Estimates, from a fitted model

Quick answer: Sr(HO)2 has a room-temperature ML-estimated second-order elastic constant C13 of 9.4 GPa.